Output of a DFT surrogate (not calculations):

V(110) on B-ended ReB2(0001) (rhenium diboride structure) / ML-r2SCAN+rVV10 (remark: this method failed a lab check) / interfacial cleavage energy: 5.54 J/m^2